Rough figures, taken from calculations and perturbed at random

compound & space group & case & theory & binding energy (positive if they attract) (B_Si(0) + P_Si(+1) → B_Si–P_Si(+1)) [eV] \\
\hline
alpha-quartz SiO2 & P3221 & B on Si's site next to P on Si's site & approximate DFT-HSE06 & 0.27 \\